Estimates, from a fitted model

For each compound: ML-estimated band-gap energy [eV]; ML-estimated thermal conductivity [W/(m K)]; ML-estimated shear modulus [GPa]; ML-estimated mean atomic volume [Å³/atom]
Gd0.41Dy0.59H2NO5: 4.79 1.49 23 10.1
CsZn2BBr2O3: 5.95 1.72 12 24
DyBS2: 1.93 6.0 42 18.4
In0.15Al0.85As: 2.19 13.7 39 23
Li0.33Cu1.67ZnSnS4: 1.52 2.70 28 20
silver metaborate (AgBO2): 3.00 2.89 19 11.8
K2NbCu0.96Ag0.04S4: 2.76 1.24 10 27
As1 F1 O5 Sn3: 2.72 2.28 23 16.3